Compound; Symmetry; System; Method; Remark; Result
PdPb2; I4/mcm; (114) surface; an ML model of the study of adsorption in HSE06+D4 (starting from r2SCAN's structures); -; HSE06+D4 adsorption energy of hydrogen 0.1 eV
amorphous Fe48Al46Y6 oxide; -; -; ML-r2SCAN+rVV10; a learned potential made the glass; gravimetric density 4.2 g/cm^3
CuPd2Te2; C2/m; -; ML-r²SCAN; -; ΔHf -0.2 eV atom⁻¹
NaAgTiSe3; P-31m; -; ML-r2SCAN+rVV10; -; modulus of rigidity 20 GPa
In0.8125Al0.1875As0.625Sb0.375/GaAs1−xSbx (x = 0.6875) interface, strained to Cd0.25Mg0.75Se (110); -; -; ML-HSE06+SOC; this method failed a lab check; valence band offset (In0.8125Al0.1875As0.625Sb0.375 relative to GaAs0.3125Sb0.6875) -0.1 eV
a-HfSiO4/CrTi interface; -; -; ML-r²SCAN; "a learned potential made the glass; this method failed a lab check"; effective work function 3.9 eV
titanium nitride (100) (Fm-3m)/copper zinc germanium selenide (001) (I-42m); -; -; ML-r2SCAN+rVV10 with HSE06 band edges; this method failed a lab check; Schottky barrier height for electrons -0.1 eV
amorphous ZnSbSe (atomic ratio Zn:Sb:Se = 54:23:23); -; -; ML-r2SCAN+rVV10; a learned potential made the glass; Young's modulus (Y) 48 GPa